These calculated values have been blurred a little, so none is exact.

With exchange and correlation described by approximate HSE06, the binding energy of the complex (neutral pair from neutral constituents, positive = bound) for the La_Hf–C_O pair in monoclinic HfO₂ (P2₁/c, no. 14) is 3.2 eV.
Approximate HSE06 | substitutional Si on the Al, Ga or In site at the In₀.₅Al₀.₅P/In₀.₅Ga₀.₅P(001) heterointerface (1.55×10¹⁴ per cm²) | segregation energy from bulk In₀.₅Al₀.₅P | about -0.10 eV
The approximate r²SCAN result for the (2−/3−) charge transition level above the VBM of the v_O–Y_Hf pair in m-HfO₂ (remark: at or just beyond a band edge in HSE06) is 5.19 eV.
For the W_sep (unrelaxed) of crystalline HfMoN₂ deposited on a-Al₂O₃, with 4.5 interfacial O atoms per nm² (remark: a learned potential made the glass), approximate r²SCAN yields about 4.3 J/m2.
For reference, the approximate r²SCAN interstitial energy in the In₀.₅Al₀.₅As interior with respect to the main interface site for the copper interstitial at the interface between In₀.₅Al₀.₅As and the InP(001) substrate (1.43×10¹⁴ per cm²) is about 0.1 eV.
For the Zr_Al–C_Al pair in corundum (Al₂O₃), the binding energy of the complex (C_Al⁺ + Zr_Al⁺ → (C_Al-Zr_Al)²⁺, positive = bound) at the approximate r²SCAN level of theory is about 0.57 eV.
With approximate HSE06, the energy barrier for migration along [0 1 0] for interstitial nickel (Niᵢ) diffusion in orthorhombic YF₃ (charge state 0) is about 1.14 eV.
For the Hᵢ–Hᵢ pair in m-HfO₂, the metastable (−/2−) charge transition level above the VBM at the approximate r²SCAN level of theory is about 2.79 eV.
Modelling Be-doped Cu at 400 K with approximate r²SCAN, one finds that the minimum segregation energy is about -0.96 eV.
Property: Q_d; system: diffusion of tantalum-site silver via tantalum vacancies in bcc Ta; approximate r²SCAN value: 4.2 eV.
According to approximate PBE0, the metastable (0/−) charge transition level above the VBM for the Sn_Hf–N_O pair in monoclinic HfO₂ (P2₁/c, no. 14) equals about 1.84 eV.
